Estimated by a model fitted to DFT

We ran ML-HSE06 on a complex of Ga replacing a Ge atom and Sr substituting for Ge in rutile GeO2 (space group P42/mnm) (remark: shallow levels aren't counted) and found that its E(-1/-2) − E_VBM is 1.59 eV.

We ran ML-estimated HSE06 on Zn in place of one Zr atom paired with a Li_i interstitial in HfZrO4 (space group Pc) (an ordered alloy) (remark: shallow levels aren't counted) and found that its -1/-3 thermodynamic level (from VBM) is 5.3 eV.

We ran ML-estimated HSE06 on As on the Si sublattice and the Cl_Si substitutional defect on neighbouring sites in 4H-SiC (remark: shallow levels aren't counted) and found that its location of ε(0/-1) above the valence band edge is 2.74 eV.

We ran ML-predicted HSE06 on Al occupying one Si site in the first coordination shell of Sc on the Si sublattice in β-Si3N4 (remark: shallow levels aren't counted) and found that its transition level above valence band (0/-1) is 0.66 eV.

We ran estimated HSE06 on a nearest-neighbor pair of a vacant Hf site and a Mn atom occupying a Si site in HfSiO4 (space group I41/amd) (remark: shallow levels aren't counted) and found that its transition level above valence band (+2/+1) is 0.52 eV.

When a complex of the Be_Ga substitutional defect and Ga substituting for N at nearest-neighbour separation in wurtzite GaN is calculated with ML-estimated HSE06 (remark: shallow levels aren't counted), the position of the -1/-2 level above the VBM is 3.18 eV.

We ran ML-predicted HSE06 on Nb on the Al sublattice paired with Sc at a site normally held by Al at nearest-neighbour distance in wurtzite AlN (remark: shallow levels aren't counted) and found that its transition level above valence band (-1/-2) is 5.51 eV.

When a complex of carbon in place of one oxygen atom and substitutional strontium on the titanium sublattice in anatase TiO2 is calculated with surrogate HSE06 (remark: shallow levels aren't counted), the transition level above valence band (0/-1) is 3.36 eV.

When a complex of Be on the Zn site and a C atom occupying a Zn site in zinc-blende ZnS is calculated with ML-predicted HSE06 (remark: shallow levels aren't counted), the 0/-2 charge-state transition energy above the VBM is 2.87 eV.

When one Na atom in place of a host Al atom with N substituting for O as its nearest neighbour in rhombohedral LaAlO3 (space group R-3c) is calculated with surrogate HSE06 (remark: shallow levels aren't counted), the thermodynamic charge transition level (+1/-1) from the valence band is 1.82 eV.

We ran ML-estimated HSE06 on Li at an interstitial site and a single O interstitial side by side in alpha-quartz SiO2 (space group P3221) (remark: shallow levels aren't counted) and found that its transition level above valence band (+1/0) is 2.7 eV.

We ran ML-estimated HSE06 on an extra H atom between lattice sites as a nearest neighbour of the Ta-on-Si substitution in Si2N2O (space group Cmc21) (remark: shallow levels aren't counted) and found that its transition level for +2/0 relative to the VBM is 2.38 eV.

When As on W's site next to Ta on W's site in 2H-WS2 (space group P63/mmc) is calculated with ML-estimated HSE06 (remark: shallow levels aren't counted), the -1/-2 level, VBM-referenced is 0.7 eV.

We ran estimated HSE06 on a N_C substitution paired with an extra, interstitial Co atom in diamond (remark: shallow levels aren't counted) and found that its ε(0/-1) above the valence band maximum is 5.11 eV.

We ran ML-predicted HSE06 on Mg on Al's site next to Sn on Al's site in alpha-Al2O3 (remark: shallow levels aren't counted) and found that its location of ε(+1/0) above the valence band edge is 0.27 eV.

When Y substituting for Zn beside C in place of one O atom in wurtzite ZnO is calculated with ML-HSE06 (remark: shallow levels aren't counted), the transition level above valence band (+4/+3) is 0.12 eV.

When a Mn atom at an interstitial site beside a Co_i interstitial in diamond cubic Si is calculated with estimated HSE06 (remark: shallow levels aren't counted), the +2/+1 charge-state transition energy above the VBM is 0.56 eV.

We ran ML-predicted HSE06 on arsenic replacing a hafnium atom paired with scandium in place of one hafnium atom in monoclinic HfO2 (remark: shallow levels aren't counted) and found that its thermodynamic charge transition level (+1/0) from the valence band is 0.5 eV.

When substitutional C on the Sn sublattice next to substitutional La on the Sn sublattice in rutile SnO2 is calculated with ML-estimated HSE06 (remark: shallow levels aren't counted), the transition level above valence band (0/-1) is 1.34 eV.

When Nb on Zn's site next to interstitial N in zinc-blende ZnSe is calculated with ML-estimated HSE06 (remark: shallow levels aren't counted), the energy of the +1/0 transition above the valence band top is 0.46 eV.

We ran ML-HSE06 on a vacancy of Ga next to interstitial Li in β-Ga2O3 (remark: shallow levels aren't counted) and found that its +1/0 thermodynamic level (from VBM) is 1.19 eV.

When Be on the B sublattice next to the Fe-on-B substitution in bulk hexagonal BN is calculated with ML-estimated HSE06 (remark: shallow levels aren't counted), the ε(0/-1) referenced to the valence band edge is 1.88 eV.

We ran ML-predicted HSE06 on the 1NN complex of the F interstitial with C occupying one Zr site in monoclinic ZrO2 (space group P21/c) (remark: shallow levels aren't counted) and found that its +3/+2 charge-state transition energy above the VBM is 0.43 eV.

When the La_In-V_In pair in bixbyite In2O3 is calculated with ML-estimated HSE06 (remark: shallow levels aren't counted), the location of ε(+1/0) above the valence band edge is 0.98 eV.

We ran ML-predicted HSE06 on iodine replacing an oxygen atom paired with a vacant oxygen site in bixbyite Sc2O3 (remark: shallow levels aren't counted) and found that its ε(+5/+3) above the valence band maximum is 0.09 eV.

We ran surrogate HSE06 on a nearest-neighbor pair of interstitial Na and a Mg atom occupying a Mo site in molybdenite (MoS2) (space group P63/mmc) (remark: shallow levels aren't counted) and found that its transition level above valence band (-1/-2) is 0.67 eV.

We ran ML-predicted HSE06 on Si occupying one Ca site and Cl at a site normally held by F side by side in CaF2 (space group Fm-3m) (remark: shallow levels aren't counted) and found that its location of ε(+2/0) above the valence band edge is 6.59 eV.

When a nearest-neighbor pair of phosphorus substituting for arsenic and oxygen replacing an arsenic atom in zinc-blende GaAs is calculated with ML-HSE06 (remark: shallow levels aren't counted), the (+1/-1) level measured from the valence band maximum is 0.89 eV.

When a vacant Zr site in the first coordination shell of one Hf atom in place of a host Si atom in zircon, ZrSiO4 is calculated with estimated HSE06 (remark: shallow levels aren't counted), the +1/0 level relative to the VBM is 1.02 eV.